Surrogate-model predictions

β-gallia, Taᵢ diffusion, singly positive | ML-predicted r²SCAN | migration barrier: 1.23 eV